Estimates for ideal, clean interfaces

{"compound": "P6/mmm NbB2(0001) on Cmcm HfTe5(010)", "method": "ML-predicted r²SCAN+rVV10", "work of separation (WoS) [J m⁻²]": 2.11}
{"compound": "cubic YPt3 (111) deposited on D0a Cu3Al (100)", "method": "ML-predicted r²SCAN+rVV10", "work of separation (WoS) [J m⁻²]": 3.42}
{"compound": "cubic HfC (100) deposited on cubic BaS (100)", "method": "ML-predicted r²SCAN+rVV10", "remark": "this method failed a lab check: work of separation", "work of separation (WoS) [J m⁻²]": 0.82}
{"compound": "stannite-type Ag2ZnSnS4 (001) deposited on trigonal SrMg2As2 (0001)", "method": "ML-predicted r²SCAN+rVV10", "work of separation (WoS) [J m⁻²]": 1.31}
{"compound": "orthorhombic NiSi (001) deposited on rhombohedral InF3 (01-12)", "method": "ML-predicted r²SCAN+rVV10", "remark": "this method failed a lab check: work of separation", "work of separation (WoS) [J m⁻²]": 1.27}
{"compound": "tetragonal WSi2 (001) deposited on CrB-type TaB (010)", "method": "ML-predicted r²SCAN+rVV10", "work of separation (WoS) [J m⁻²]": 5.45}
{"compound": "orthorhombic Pd7Se4 (100) deposited on orthorhombic AlGaN2 (100) [wurtzite (11-20)]", "method": "ML-predicted r²SCAN+rVV10", "remark": "this method failed a lab check: work of separation", "work of separation (WoS) [J m⁻²]": 1.7}
{"compound": "α-Ga (001) deposited on rhombohedral NiS (11-20)", "method": "ML-predicted r²SCAN+rVV10", "work of separation (WoS) [J m⁻²]": 1.28}